Estimates for ideal, clean interfaces

* MoSe2(0001)/NiPS3(001) interface: ML-r2SCAN+rVV10 work of interfacial separation 0.34 J m-2
* Pm-3m LaPd3(111) on Fm-3m Ag(100): ML-r2SCAN+rVV10 work of interfacial separation 2.17 J m-2
* TiSi2(010) [Fddd]/TiSb2(112) interface: ML-r2SCAN+rVV10 work of interfacial separation 2.03 J m-2
* Pcca BiGaO3(100) on Fm-3m CsH(100): ML-r2SCAN+rVV10 work of interfacial separation 0.74 J m-2
* P42/nmc ZrO2(100) on I41/amd TiO2(112): ML-r2SCAN+rVV10 work of interfacial separation 1.09 J m-2
* P6/mmm FeSn(0001) on Cmcm BaPd(010): ML-r2SCAN+rVV10 work of interfacial separation 1.64 J m-2
* R-3m NaYS2(10-11) on F-43m GaP(110): ML-r2SCAN+rVV10 work of interfacial separation 0.62 J m-2
* LaRu2(110)/Co2AlSi2(11-20) interface: ML-r2SCAN+rVV10 work of interfacial separation 3.61 J m-2
* interface between Ta(110) and NiSi2(111) (fluorite structure): ML-r2SCAN+rVV10 (remark: this method has passed no lab check, and failed one on pairs that react) work of separation (WoS) 3.84 J m-2
* SrHBr(001)/TaRuSb(110) interface: ML-r2SCAN+rVV10 work of interfacial separation 0.49 J m-2
* Pd3B(010)/TaSb2(10-1) interface: ML-r2SCAN+rVV10 work of interfacial separation 2.31 J m-2
* Pnma Co2Si(101) on Pnma Sn2S3(101): ML-r2SCAN+rVV10 (remark: this method failed a lab check: work of separation) work of interfacial separation 1.89 J m-2
* Lu(0001)/AgAlTe2(110) interface: ML-r2SCAN+rVV10 (remark: this method failed a lab check: work of separation) work of interfacial separation 1.96 J m-2
* Ti9Se2(010)/SrGa4(103) interface: ML-r2SCAN+rVV10 work of interfacial separation 1.55 J m-2
* Pt2Te3(0001)/ZnSe(111)A interface: ML-r2SCAN+rVV10 (remark: this method failed a lab check: work of separation) work of interfacial separation 0.41 J m-2
* SiC2N4(100)/SrCaSi(100) interface: ML-r2SCAN+rVV10 work of interfacial separation 1.62 J m-2